Predictions of a model fitted to DFT

pyrochlore Y2Pt2O7
functional: ML-HSE06
predicted bandgap: 3.2 eV

orthorhombic ZrAl8ON6 (space group Aem2)
functional: ML-HSE06
predicted bandgap: 0.0 eV

B6H6Br2 (space group I4mm)
functional: ML-HSE06
predicted bandgap: 5.5 eV

PuSnOSe2 (space group P4/nmm)
functional: ML-HSE06
predicted bandgap: 0.0 eV

triclinic NiBa15Se48 (space group P1)
functional: ML-HSE06
predicted bandgap: 1.2 eV

CdCuSnBi7S14 (space group P63)
functional: ML-GW (G0W0 from r²SCAN)
predicted bandgap: 1.3 eV

monoclinic Ca2P2O7 (space group C2/m)
functional: ML-HSE06
predicted bandgap: 7.2 eV

orthorhombic Fe2MgS4 (space group Cmcm)
functional: ML-GW (G0W0 from r²SCAN)
predicted bandgap: 0.7 eV